{"compound": "P6/mmm MgB2(10-10) on P-3m1 Pd3P2S8(0001)", "method": "ML-r2SCAN+rVV10 with HSE06 band edges", "remark": "this method failed a lab check", "φ_Bn [eV]": 0.7}
{"compound": "P4/nmm BaHI(001) contacted by Fm3̄m Ag(100)", "method": "ML-r2SCAN+rVV10 with HSE06 band edges", "remark": "this method failed a lab check", "φ_Bn [eV]": 1.1}
{"compound": "P3₂21 SiO₂(101̄0) contacted by Fm3̄m ScS(100)", "method": "ML-r2SCAN+rVV10 with HSE06 band edges", "remark": "this method failed a lab check", "φ_Bn [eV]": 2.9}
{"compound": "Pnma GdAlO₃(110) contacted by P4̄2₁c Pd₄S(100)", "method": "ML-r2SCAN+rVV10 with HSE06 band edges", "remark": "this method failed a lab check; 4f levels left out", "φ_Bn [eV]": 3.7}